Wherever a method is named below, the value is a machine-learned estimate of what it would give, not a calculation or measurement. Some random noise has been added.

The relaxed work of separation that ML-predicted r2SCAN+rVV10 assigns to CuZn(110) in contact with N-ended TaN(0001) (tungsten carbide structure) across an interface containing 6.1e14 Cl atoms per square centimetre (remark: this method has passed no lab check, and failed one on pairs that react) is 1.1 J/m².
Property: neutral-pair binding energy; system: one S atom in place of a host Si atom and Cl on the Si sublattice on neighbouring sites in silicon; ML-predicted HSE06 value: 2.40 eV.
With exchange and correlation described by ML-predicted r2SCAN, the interfacial dopant segregation energy for Sb substituting for Si at the interface that Si(001) forms with amorphous Ta0.6Si0.4O2.3 (remark: an idealized interface; a learned potential made the glass) is about -0.29 eV.
At the ML-predicted r2SCAN level, the segregation energy per dopant atom for one Co atom in an interstitial position at the Si(001) face beneath a layer of amorphous Al2Mg2O5 (remark: an idealized interface; a learned potential made the glass) is -0.89 eV.
Based on ML-predicted HSE06, the full dissociation energy (cost of separating the cluster into a vacancy and individual dopants, all neutral) for a vacancy decorated with one Te and one C on adjacent substitutional sites in silicon is estimated at 3.9 eV.
Estimated dopant segregation energy (best interface site relative to the semiconductor interior, negative if the interface is preferred) for the Sb_Si substitutional defect in the interfacial region of HfN/Si(111) (remark: an idealized interface) (ML-predicted r2SCAN): -0.3 eV.
Property: pairing energy (isolated neutral defects minus neutral pair, positive if bound); system: the nearest-neighbour configuration of Te substituting for Sb and B substituting for Ga in zinc-blende GaSb; ML-predicted HSE06 value: about 0.3 eV.
In this work, the bulk-to-interface segregation energy for Ta2Si on SiGe(001) with In at a site normally held by Si at the interface (remark: an idealized interface) at the ML-predicted r2SCAN level is about -0.21 eV.
We consider O-ended PtCoO2(0001) (delafossite structure) covered first with a sheet density of 1.3e15 Ti atoms per cm² and then with Rh(111) (remark: not checked against measurements), for which the ML-predicted r2SCAN relaxed work of separation (impurity left on the energetically preferred surface) is 5.8 J/m².
Based on ML-predicted HSE06, the total binding energy for a dopant-vacancy complex of composition ZnAs2V in Si (Fd-3m) (remark: all defects neutral) is estimated at 5.1 eV.
ML-predicted r2SCAN+rVV10 predicts the work of separation for the Mo(110)/SrO-ended SrTiO3(001) (cubic perovskite structure) stack with B at 0.44 monolayer coverage between the layers (remark: this method failed a lab check: a work of adhesion's change between two substrates) to be 1.83 J/m2.
We report the ML-predicted r2SCAN work of separation after relaxation for a film of Tl(0001) on TaC(001) (rock salt structure) with 0.78 ML of O at the interface (remark: not checked against measurements) as 1.4 J/m².
Q: What is the ML-predicted r2SCAN work of adhesion (energy per area to part the interface into relaxed surfaces, leaving the impurity where the energy is lower) for NiAl(110)/anti-CdI2-type Ta2C(01-12) with P at 4.4 atoms per nm² between film and substrate (remark: not checked against measurements)? A: 1.8 J/m2.
Evaluating the defect-pair binding energy (all species neutral, positive for attraction) for the Fe_i defect and one vanadium atom in an interstitial position on neighbouring sites in Sc2O3 (Ia-3) with ML-predicted HSE06 gives 0.0 eV.
